{"compound": "Zn3GeI2", "space_group": "C2/m", "system": "(101) surface", "method": "an ML model of the study of adsorption in HSE06+D4 (starting from r²SCAN's structures)", "adsorption energy of O by HSE06+D4 [eV]": 0.6}